B2 Mg1 O5 Sr1 in C2/c, monoclinic
functional: ML-r2SCAN
high-frequency dielectric constant ε$_∞$: 2.7

Ti(0001)/hexagonal MoTe$_2$(0001) interface
functional: ML-r2SCAN+rVV10 with HSE06 band edges
remark: this method failed a lab check
Schottky barrier Φ$_n$: 0.4 eV

La2 Ni1 O6 Pd1 in P2$_1$/c, monoclinic
functional: ML-r2SCAN+U
bulk modulus B: 168 GPa

Lu1 O3 Th1 in Pnma, orthorhombic
functional: ML-r2SCAN+U
bulk modulus B: 166 GPa

amorphous zinc indium oxide (In/(Zn+In) = 0.15)
functional: ML-r2SCAN+rVV10
remark: a learned potential made the glass
material density: 5.8 g/cm³

P63/mmc Hf2S(0001) on F-43m BeSe(110), fit 2
functional: ML-r2SCAN+rVV10 with HSE06 band edges
remark: this method failed a lab check
Schottky barrier Φ$_n$: 0.9 eV

Ag1 B2 Ba4 Pd1 in P$\bar{6}$m2, hexagonal
functional: ML-r2SCAN
shear modulus μ: 6 GPa

V/diamond(111) interface
functional: ML-r2SCAN with HSE06 band edges
remark: this method failed a lab check
Schottky barrier Φ$_n$: 4.1 eV

Sc2 Se3 in Ia$\bar{3}$, cubic, neutral selenium monovacancy, selenium-rich environment
functional: ML-r2SCAN+rVV10
E$_{form}$: 4.1 eV

Nb$_3$Au/AlN(0001) interface
functional: ML-r2SCAN with HSE06 band edges
remark: this method failed a lab check
Schottky barrier Φ$_n$: 2.5 eV

Fe2 P1 V1(010) slab in Cmcm, orthorhombic
functional: ML-r2SCAN
E$_{ads}$ of NH$_3$ (r2SCAN): -1.0 eV

Bi2 O10 Rb2 Ti3(001) slab in I4/mmm, tetragonal
functional: ML-r2SCAN+U+rVV10
VBM depth below vacuum: 3.7 eV

CuSn2O3 in Cm
functional: ML-r2SCAN+rVV10
ΔE$_f$: -1.2 eV atom⁻¹

I41/amd WB(001) on Pm-3m ScF3(110)
functional: ML-r2SCAN+rVV10
remark: this method failed a lab check
work of separation W$_{sep}$: 0.8 J/m^2

Si0.15625Ge0.84375/Si0.625Ge0.375 on GaAs(110)
functional: ML-HSE06 with spin–orbit coupling
remark: this method failed a lab check
valence band discontinuity ΔE$_v$ (positive if higher in Si$_{0.15625}$Ge$_{0.84375}$): 0.3 eV

Nb(110)/rutile-structured SnO$_2$(101) stack
functional: ML-r2SCAN+rVV10 with HSE06 band edges
Schottky barrier Φ$_n$: -0.3 eV

Al1 Fe1 Hf1 in Imma, orthorhombic, neutral aluminum monovacancy, aluminum-rich environment
functional: ML-r2SCAN
E$_{form}$: 3.1 eV

B3 Cd1 Hf1 Th1 in P6/mmm, hexagonal
functional: ML-r2SCAN
bulk resistivity at room temperature: 20 μΩ cm

Al8 Ga1 Mo20 W3 in Amm2, orthorhombic
functional: ML-r2SCAN, quasi-harmonic to first order
direction-averaged linear expansion coefficient α$_L$(300 K) computed with the r2SCAN functional: 6 10⁻⁶/K

Ta2NbO6 in P42/mnm
functional: ML-HSE06
estimated E$_g$: 0.7 eV

amorphous Si36Ta32Al32 oxynitride with 15% N
functional: ML-HSE06
remark: a learned potential made the glass
estimated E$_g$ (with band tails): 3.9 eV

amorphous Zn83W11Al6 oxide
functional: ML-r2SCAN+rVV10
remark: a learned potential made the glass
material density: 5.8 g/cm³

F1 Li1 Mn1 Mo1 O4 in C2/c, monoclinic
functional: ML-r2SCAN
ΔE$_f$: -2.3 eV atom⁻¹

amorphous S$_{0.39}$Ga$_{0.34}$Ge$_{0.27}$
functional: ML-r2SCAN
remark: a learned potential made the glass
static relative permittivity: 15